Ca1 O4 V2 (space group #14) | ML-r²SCAN+U+rVV10 | predicted electronic band gap 1.19 eV